Estimates, from a fitted model

For each compound: ML-estimated average volume per atom [Å^3]; ML-estimated bulk modulus [GPa]; ML-estimated Debye temperature [K]; ML-estimated formation energy [eV/atom]
NaSi2BLi2O7 is 10.6 67 625 -2.85
EuCo2Tl2 is 22 54 168 -0.07
LiHg2BrO2 is 18.1 47.0 160 -0.96
Na2Y0.1Tb0.9O3 is 13.4 78 419 -2.68
Ce2MnCdS2O3 is 17.1 91 288 -2.51
NaGa2B3O8 is 10.6 80 492 -2.49
Li25CaGaSe3N8 is 11.8 55 559 -0.79
In0.15Ga0.85N is 12.0 181 570 -0.61
Fe1.1Mg0.9AlO4 is 10.1 181 717 -2.71
KTbSe2 is 29 39.2 236 -2.00
CsKEuNbO5 is 17.3 67 290 -2.86
EuAg0.95Te0.94Se0.06F is 22 53 189 -2.11
YFe4Zn3O12 is 10.2 195 569 -1.94
Ti2Bi2Mo2O13 is 13.2 74 345 -2.20
CdCu2Fe(PO4)3 is 11.5 104 467 -1.99
CrErSn3 is 22 72 214 -0.36